ML-HSE06 + SOC predicts that an Al0.4375Ga0.5625As/In0.5Al0.5P heterostructure, coherently strained to (001)-oriented In0.5Ga0.5P (remark: this method failed a lab check) has a CBM of In0.5Al0.5P relative to Al0.4375Ga0.5625As of -0.24 eV. ML-HSE06 + SOC gives an InP/In0.5Al0.125Ga0.375As heterostructure, coherently strained to (110)-oriented In0.1875Al0.8125As (remark: this method failed a lab check) a CBM of In0.5Al0.125Ga0.375As relative to InP of -0.14 eV. ML-HSE06 + SOC predicts that an In0.9375Ga0.0625As0.875P0.125/GaAs0.5Sb0.5 heterostructure, coherently strained to (110)-oriented InAs (remark: this method failed a lab check) has a CBM of GaAs0.5Sb0.5 relative to In0.9375Ga0.0625As0.875P0.125 of 0.29 eV. ML-HSE06 + SOC predicts that an Al0.4375Ga0.5625As/MgS heterostructure, coherently strained to (001)-oriented ZnSe (remark: this method failed a lab check) has a CBM of MgS relative to Al0.4375Ga0.5625As of 0.05 eV.